Estimates, from a fitted model

Each compound, then its ML-estimated a lattice parameter [ångströms]
ZrMnTaN₃ (zirconium manganese tantalum nitride) (Fm-3m, no. 225), 4.675
Nb-Tc compound NbTc (Pm-3m, no. 221), 3.224
FeCr3MnO8 (P63mc), 6.44
Co₂La₂Te (R-3m, no. 166), 4.557
Lu₀.₆Yb₀.₄PO₄ (I4₁/amd, no. 141), 7.19
MnZnS2 (F-43m), 5.395
Ga₂Fe₀.₅₇SeIr₁.₄₃ (I4/mmm, no. 139), 5.765
Ba₃NiRh₂O₉ (barium nickel rhodium oxide) (P6₃/mmc, no. 194), 6.022